Surrogate-model predictions

Formula, Space group, Case, Theory, Remark, Result
HfO2, Pca21, Si on Hf's site next to Te on O's site, surrogate HSE06, shallow levels aren't counted, ε(6+/4+) − Ev 0.88 eV
anatase TiO2, -, pair made of Te replacing O and Re replacing Ti, ML-predicted HSE06, shallow levels aren't counted, ε(5+/3+) − Ev 1.71 eV
wurtzite AlN, P63mc, C on N's site next to Te on N's site, ML-HSE06, shallow levels aren't counted, ε(2+/+) − Ev 1.16 eV
hexagonal La2O3, -, "vacancy-mediated Br diffusion on the O sublattice, 3+ charge state", ML-estimated HSE06, -, migration barrier 1.65 eV
h-BN, P6_3/mmc, pair made of a native N interstitial and Zn replacing B, ML-HSE06, -, "binding energy ((Zn_B–N_i)′′′′ from Zn_B′ + N_i′′′, isolated defects minus complex) -1.36 eV"
antiferrodistortive TiSrO3, -, pair made of a Ti vacancy and Si replacing Sr, ML-HSE06, -, "binding energy ((Si_Sr–V_Ti)•• from Si_Sr•• + V_Ti×, isolated defects minus complex) 0.46 eV"
HfSiO4, I41/amd, vacancy of Si next to interstitial Mn, ML-estimated HSE06, shallow levels aren't counted, ε(3+/2+) − Ev 1.46 eV
CuAu-I ordered InGaAs2, P-4m2, "La on In's site next to La on In's site, an ordered alloy", ML-estimated HSE06, -, "binding energy (Fermi energy at the conduction band edge, isolated defects minus complex) -0.09 eV"